Surrogate-model predictions

## 4H-SiC, single O interstitial with the Au_C substitutional defect as its nearest neighbour
ML-predicted HSE06 results
energy released by the reaction Au_C(0) + O_i(0) → Au_C–O_i(0): 1.27 eV

## HfZrO4 [Pc], complex of Re at a site normally held by Zr and the La_Hf substitutional defect at nearest-neighbour separation, an ordered alloy
ML-HSE06 results
complex binding energy, La_Hf(-1) + Re_Zr(-4) → La_Hf–Re_Zr(-5): -0.2 eV

## diamond-cubic Ge [Fd-3m], complex of a K interstitial and a Na atom at an interstitial site
surrogate HSE06 results
complex binding energy for total charge 0: 0.04 eV

## zinc-blende GaAs, Ca_Ga-V_Ga pair
estimated HSE06 results
binding energy of the -2 complex: 0.31 eV

## CuAu-I ordered InGaAs2 [P-4m2], Ge_Ga-Sn_In complex, an ordered alloy
ML-predicted HSE06 results
pair binding energy (Ge_Ga(+1) + Sn_In(+1) → Ge_Ga–Sn_In(+2)): -0.28 eV

## wurtzite ZnO, Cl on O's site next to interstitial K
estimated HSE06 results
binding energy of the neutral pair: -0.46 eV

## monoclinic HfO2, nearest-neighbour pair of the Si-on-Hf substitution and substitutional P on the O site
ML-estimated HSE06 results
binding energy (positive if they attract) (P_O(-1) + Si_Hf(-2) → P_O–Si_Hf(-3)): 0.36 eV

## α-Al2O3, W on Al's site next to Zn on Al's site
ML-estimated HSE06 results
binding energy (positive if they attract) (between neutral defects): 4.73 eV

## zinc-blende ZnSe, B on Zn's site next to Cl on Se's site
estimated HSE06 results
E_B (neutral): 0.96 eV

## rutile SnO2 [P42/mnm], first-neighbour pair formed by the Li_Sn substitutional defect and one Ta atom in place of a host Sn atom
ML-predicted HSE06 results
binding energy at E_F = the conduction band's bottom: 1.9 eV

## zinc-blende SiGe, single Sn atom replacing Ge immediately neighbouring a single H atom replacing Ge, an ordered alloy
ML-estimated HSE06 results
pair binding energy for a Fermi level at mid-gap: 0.53 eV

## cubic BN, hafnium replacing a boron atom next to silicon at a boron site
ML-estimated HSE06 results
binding energy associated with Hf_B(-1) + Si_B(+1) → Hf_B–Si_B(0): 1.42 eV

## wurtzite AlN, interstitial K and the Be_i defect side by side
ML-predicted HSE06 results
Fermi-level-dependent binding energy at the conduction band's bottom: 0.76 eV

## A-type La2O3, single Nb atom replacing La directly beside the Cr_i defect
ML-predicted HSE06 results
neutral binding energy: 1.09 eV

## zinc-blende InP, oxygen on the phosphorus site next to an extra, interstitial nickel atom
ML-predicted HSE06 results
association energy for O_P(+1) + Ni_i(0) → O_P–Ni_i(+1): 0.44 eV

## alpha-quartz SiO2 [P3221], Mg occupying one Si site in the first coordination shell of an extra Na atom between lattice sites
ML-HSE06 results
association energy for Mg_Si(-1) + Na_i(+1) → Mg_Si–Na_i(0): 1.67 eV